At the ML-r2SCAN+rVV10 with HSE06 band edges level, Cu₆Sn₅ (100) on Cu₂MgSiS₄ (010) (remark: this method failed a lab check) shows a Schottky barrier to the conduction band of 1.64 eV.
At the ML-DFT (r2SCAN) level, Co₉₀Ni₁₀ glass (at.%) (remark: a learned potential made the glass; the modulus is about 15% above a fully relaxed glass's) shows a modulus of elasticity of 155 GPa.